ML-r2SCAN+rVV10 with HSE06 band edges predicts that the trigonal CaMg2As2(0001)/monoclinic HfZrO4(001) [ferroelectric hafnia (100)] heterointerface has a valence band offset Ev(CaMg2As2) − Ev(HfZrO4) of 4.19 eV.

ML-r2SCAN+rVV10 with HSE06 band edges gives the orthorhombic CaBr2(010)/cubic InP(110) heterointerface a valence band offset Ev(CaBr2) − Ev(InP) of -2.02 eV.

ML-r2SCAN+rVV10 with HSE06 band edges gives the cubic GaAs(110)/zircon-type CaCrO4(101) heterointerface a valence band offset Ev(GaAs) − Ev(CaCrO4) of 3.06 eV.

ML-r2SCAN+rVV10 with HSE06 band edges predicts that the hexagonal GaN(11-20)/orthorhombic ScAlN2(010) [wurtzite (10-10)] heterointerface has a valence band offset Ev(GaN) − Ev(ScAlN2) of 0.45 eV.

ML-r2SCAN+rVV10 with HSE06 band edges predicts that the orthorhombic CaMnO3(001)/cubic AlAs(110) heterointerface has a valence band offset Ev(CaMnO3) − Ev(AlAs) of -1.95 eV.

ML-r2SCAN+rVV10 with HSE06 band edges gives P-4m2 AlInAs2(001) [zincblende (100)] on P42/mnm TiO2(100) a valence band offset Ev(AlInAs2) − Ev(TiO2) of 2.90 eV.

ML-r2SCAN+rVV10 with HSE06 band edges predicts that Fm-3m CdF2(111) on Pnna GeAsSe(001) has a valence band offset Ev(CdF2) − Ev(GeAsSe) of -3.09 eV.

ML-r2SCAN+rVV10 with HSE06 band edges gives the PbFCl-type NdOCl(001)/cubic HfPdSn(100) heterointerface (remark: 4f levels left out) a valence band offset Ev(NdOCl) − Ev(HfPdSn) of -4.05 eV.

ML-r2SCAN+rVV10 with HSE06 band edges predicts that the cubic Li2Se(111)/cubic BaSnO3(100) heterointerface, lattice match 2 has a valence band offset Ev(Li2Se) − Ev(BaSnO3) of 1.60 eV.

ML-r2SCAN+rVV10 with HSE06 band edges gives the cubic CdTe(110)/tetragonal Ca4As2O(001) heterointerface, lattice match 2 a valence band offset Ev(CdTe) − Ev(Ca4As2O) of -0.28 eV.

ML-r2SCAN+rVV10 with HSE06 band edges gives the trigonal ZrS2(0001)/X1-La2SiO5(010) heterointerface a valence band offset Ev(ZrS2) − Ev(La2SiO5) of 0.34 eV.

ML-r2SCAN+rVV10 with HSE06 band edges predicts that Pnma LaYO3(100) on P42/nmc HfO2(100), fit 3 has a valence band offset Ev(LaYO3) − Ev(HfO2) of 0.07 eV.

ML-r2SCAN+rVV10 with HSE06 band edges predicts that Fm-3m PbS(100) on P43212 ZnP2(001), fit 2 has a valence band offset Ev(PbS) − Ev(ZnP2) of 0.45 eV.

ML-r2SCAN+rVV10 with HSE06 band edges gives the cubic ZnS(110)/SnWS4(010) (Pnna) heterointerface a valence band offset Ev(ZnS) − Ev(SnWS4) of -1.07 eV.

ML-r2SCAN+rVV10 with HSE06 band edges predicts that Pnma LaAsTe(001) on Fd-3m ZnGa2O4(100) has a valence band offset Ev(LaAsTe) − Ev(ZnGa2O4) of 3.89 eV.

ML-r2SCAN+rVV10 with HSE06 band edges predicts that the cubic PbTiO3(110)/cubic Li2AgSb(110) heterointerface has a valence band offset Ev(PbTiO3) − Ev(Li2AgSb) of -3.04 eV.

ML-r2SCAN+rVV10 with HSE06 band edges gives I41/a CaMoO4(001) on C2221 Y3TaO7(110) a valence band offset Ev(CaMoO4) − Ev(Y3TaO7) of -1.04 eV.

ML-r2SCAN+rVV10 with HSE06 band edges gives R-3m SrZrN2(10-14) on P4/nmm LaOF(100), fit 2 a valence band offset Ev(SrZrN2) − Ev(LaOF) of 2.65 eV.

ML-r2SCAN+rVV10 with HSE06 band edges predicts that the spinel MgIn2S4(100)/cubic CsAu(100) heterointerface has a valence band offset Ev(MgIn2S4) − Ev(CsAu) of -1.70 eV.

ML-r2SCAN+rVV10 with HSE06 band edges gives the CaFe2O4-type SrIn2O4(001)/rhombohedral InF3(10-14) heterointerface a valence band offset Ev(SrIn2O4) − Ev(InF3) of 3.01 eV.

ML-r2SCAN+rVV10 with HSE06 band edges gives P-3m1 CaMg2Sb2(0001) on F-43m NbFeSb(110) a valence band offset Ev(CaMg2Sb2) − Ev(NbFeSb) of -0.04 eV.

ML-r2SCAN+rVV10 with HSE06 band edges gives the tetragonal SnO2(100)/cubic Li2S(110) heterointerface a valence band offset Ev(SnO2) − Ev(Li2S) of -1.80 eV.

ML-r2SCAN+rVV10 with HSE06 band edges gives the cubic KZnF3(100)/InSe(0001) (P63/mmc) heterointerface a valence band offset Ev(KZnF3) − Ev(InSe) of -2.08 eV.

ML-r2SCAN+rVV10 with HSE06 band edges gives the cubic CdTe(100)/orthorhombic Sc2Se3(001) heterointerface a valence band offset Ev(CdTe) − Ev(Sc2Se3) of 0.32 eV.